Neural-network predictions for known or invented materials (not calculations)

We ran ML-HSE06 + SOC on the interface of AlP₀.₄₃₇₅As₀.₅₆₂₅ with Ga₀.₂₅Al₀.₇₅As grown on GaAs(001) (remark: this method failed a lab check) and found that its valence band step from Al₀.₇₅Ga₀.₂₅As to AlAs₀.₅₆₂₅P₀.₄₃₇₅ is -0.3 eV. We ran an ML model of a dielectric-dependent hybrid + SOC on the interface of β-Ga₁.₅Al₀.₅O₃ with β-Ga₀.₇₅Al₁.₂₅O₃ grown on β-In₀.₂₅Ga₁.₇₅O₃(010) (remark: this method failed a lab check) and found that its conduction band step from β-Al₀.₅Ga₁.₅O₃ to β-Al₁.₂₅Ga₀.₇₅O₃ is 0.8 eV. We ran ML-r2SCAN on a monoclinic V₃Ti₂C₄(102̄) slab (C2/m) and found that its work function is 4.0 eV. We ran ML-r2SCAN on tetragonal In₄Cu₅W (P4/mmm) and found that its free-carrier plasma frequency is 6.0 eV. We ran ML-r2SCAN+rVV10 on orthorhombic Sn₃Tl₂Sb₂Te₆S (P2₁2₁2) and found that its bulk modulus K is 27 GPa. We ran an ML model of a dielectric-dependent hybrid + SOC on the interface of NaSbO₃ with PbTi₀.₅Sn₀.₅O₃ grown on GdScO₃(001) (remark: this method failed a lab check) and found that its conduction band step from NaSbO₃ to PbSn₀.₅Ti₀.₅O₃ is 1.7 eV. We ran ML-r2SCAN+rVV10 with HSE06 band edges on AlWO₄(201̄) (C2/m) with an Al(110) (Fm3̄m) overlayer (remark: this method failed a lab check) and found that its ΦBn is 0.3 eV. When trigonal CdZn₂MgTm₆S₁₃ (P312) is calculated with ML-DD-RSH-CAM with spin-orbit coupling (remark: 4f levels left out), the estimated E_gap is 3.4 eV. When trigonal SnSb₂O₆ (P3̄1m) is calculated with ML-HSE06, the estimated E_gap is 2.2 eV. When iron-cobalt-chromium-boron glass (39 at.% Fe, 15 at.% Co, 11 at.% Cr and 35 at.% B) is calculated with ML-r2SCAN (remark: a learned potential made the glass; the modulus is about 15% above a fully relaxed glass's), the Young's modulus (Y) is 210 GPa. We ran ML-r2SCAN on orthorhombic ZnFeSi₂ (Pmc2₁) and found that its E_form is 0.0 eV per atom. When tetragonal SnGaCuS₄ (I4̄) is calculated with ML-HSE06, the estimated E_gap is 2.1 eV. When Mg4FeCo3Sb24 (Pmmm) is calculated with ML-r2SCAN+rVV10, the bulk modulus K is 62 GPa. We ran ML-r2SCAN with HSE06 band edges on PtSi on AlN(10-10) (remark: this method failed a lab check) and found that its ΦBn is 2.6 eV. When the a-Nd₀.₆Zn₀.₄O₁.₅/InAlAs₂ interface is calculated with ML-r2SCAN with hybrid band edges (remark: a learned potential made the glass; this method failed a lab check; 4f levels left out), the conduction-band offset ΔEc (barrier for electrons) is 1.0 eV. When R-3m Ca2AsI(0001) on R3c LiTaO3(11-20) is calculated with ML-r2SCAN+rVV10 with HSE06 band edges, the valence band step from LiTaO₃ to Ca₂AsI is 3.6 eV.